Machine-learning estimates, not calculations

Compound, Symmetry, System, Theory, Result
polar orthorhombic HfO2, -, Na_i interstitial beside substitutional indium on the hafnium sublattice, ML-predicted HSE06, complex binding energy for total charge +1 0.21 eV
monoclinic ZrO2, -, Be-on-Zr substitution with the Ge_Zr substitutional defect as its nearest neighbour, ML-predicted HSE06, energy gain upon Be_Zr(0) + Ge_Zr(0) → Be_Zr–Ge_Zr(0) 0.79 eV
molybdenite (MoS2), P63/mmc, nearest-neighbour pair of Sr at a site normally held by Mo and substitutional Ga on the Mo site, ML-HSE06, binding energy with pair and constituents neutral 1.29 eV
4H-SiC, -, S occupying one C site adjacent to the Ge_C substitutional defect, surrogate HSE06, fixed-charge binding energy for Ge_C(0) + S_C(+2) → Ge_C–S_C(+2) -0.06 eV
zinc-blende SiGe, F-43m, "P on Ge's site next to interstitial Cu, an ordered alloy", ML-HSE06, "binding energy, neutral complex from neutral partners 0.88 eV"
diamond-cubic Ge, Fd-3m, Ge vacancy beside a Te atom occupying a Ge site, ML-HSE06, reaction energy gain for Te_Ge(+2) + v_Ge(-3) → Te_Ge–v_Ge(-1) 2.42 eV
2H-AlN, -, Sc-on-Al substitution directly beside the C-on-Al substitution, ML-HSE06, E_B (neutral) 0.61 eV
α-Al2O3, -, single Ba atom replacing Al and the H interstitial on neighbouring sites, estimated HSE06, "energy lowering upon pairing, Ba_Al(+1) + H_i(+1) → Ba_Al–H_i(+2) 0.55 eV"
bixbyite indium(III) oxide, -, interstitial vanadium next to a Na substitutional on In, ML-predicted HSE06 hybrid DFT, binding energy of the complex for Na_In²⁻ + vanadium_i³⁺ → (Na_In–vanadium_i)⁺ (energy cost of separating the pair) 3.35 eV
monoclinic Ga2O3, -, As at a site normally held by Ga and Mo at a site normally held by Ga side by side, ML-predicted HSE06, "energy lowering upon pairing, As_Ga(0) + Mo_Ga(+1) → As_Ga–Mo_Ga(+1) 0.16 eV"
diamond, -, nearest-neighbor pair of a Ni atom at an interstitial site and substitutional Ca on the C sublattice, ML-HSE06, "energy lowering upon pairing, Ca_C(-2) + Ni_i(0) → Ca_C–Ni_i(-2) 1.84 eV"
wurtzite GaN, P63mc, complex of a single Na interstitial and P substituting for N at nearest-neighbour separation, estimated HSE06, defect-pair binding energy for P_N(0) + Na_i(+1) → P_N–Na_i(+1) 0.22 eV
silicon, -, first-neighbour pair formed by Cl at a site normally held by Si and a single Al atom replacing Si, estimated HSE06, binding energy for all-neutral constituents 2.47 eV
bulk hexagonal BN, -, vacancy left by a missing B atom next to the Li interstitial, estimated HSE06, binding energy (positive if they attract) (Fermi level at the valence band's top) 1.15 eV
rutile GeO2, -, Ti_Ge substitutional defect adjacent to Li at an interstitial site, ML-HSE06, reaction energy gain for Ti_Ge(0) + Li_i(+1) → Ti_Ge–Li_i(+1) 0.07 eV
hafnon (HfSiO4), -, 1NN complex of one Sr atom in place of a host Hf atom with one Re atom in place of a host Hf atom, estimated HSE06, binding energy when E_F lies at the valence band's top -0.62 eV